Estimates, from a fitted model

For each compound: ML-estimated Poisson's ratio ν; ML-estimated melting point [K]; ML-estimated linear thermal expansion coefficient [10⁻⁶/K]
MoCu2O4: 0.37, 1082, 10.2
Al0.72Sn0.08Co6.32W0.88: 0.29, 1532, 10.9
Ti2V8C9P: 0.21, 2541, 8.4
IrNiCr: 0.27, 1803, 10.0
Ni2AlNa: 0.28, 1158, 17.5
Pt4Zn0.95Sb0.05 (P4/nmm): 0.35, 1595, 10.1
Mo5SiC2: 0.29, 2395, 7.1
Ti3Si0.27Ge0.73C2: 0.20, 2467, 8.9